These calculated values have been blurred a little, so none is exact

At the approximate DFT-HSE06 level, N on O's site next to a vacancy of O in monoclinic HfO2 [P21/c] (remark: N_O–v_O(+6) may not be converged; the host may rearrange around N_O–v_O(+5)) shows a trap level Et − Ev (5+/6+) of 0.66 eV. At the approximate DFT-HSE06 level, an aluminum dopant on a gallium site paired with a gallium monovacancy (AlGa–VGa) in wurtzite GaN shows an association energy (positive if bound) for Al_{Ga}^{0} + V_{Ga}^{3-} → (Al_{Ga}–V_{Ga})^{3-} of 0.12 eV. According to approximate DFT-HSE06, B on C's site next to interstitial F in 4H-SiC [P63mc] has a trap level Et − Ev (1+/2+) of 0.19 eV. At the approximate DFT-HSE06 level, a hafnium dopant on an aluminum site paired with a nitrogen dopant on an oxygen site (HfAl–NO) in θ-Al2O3 shows an association energy (positive if bound) for Hf_{Al}^{0} + N_{O}^{1-} → (Hf_{Al}–N_{O})^{1-} of 0.41 eV. According to approximate DFT-HSE06, a zinc dopant on an aluminum site paired with a zinc dopant on an aluminum site (ZnAl–ZnAl) in wurtzite AlN has an association energy (positive if bound) for Zn_{Al}^{0} + Zn_{Al}^{0} → (Zn_{Al}–Zn_{Al})^{0} of 0.36 eV. According to approximate DFT-HSE06, a tantalum dopant on a zirconium site paired with an oxygen self-interstitial (Ta_{Zr}–O_{i}) in m-O2Zr has an association energy (positive if bound) for Ta_{Zr}^{1+} + O_{i}^{2-} → (Ta_{Zr}–O_{i})^{1-} of 0.24 eV. At the approximate DFT-HSE06 level, a phosphorus dopant on a silicon site paired with a nitrogen monovacancy (PSi–VN) in β-N4Si3 (remark: P_Si–v_N can rearrange into a lower defect) shows an association energy (positive if bound) for p-type limit, EF = Ev of -0.72 eV.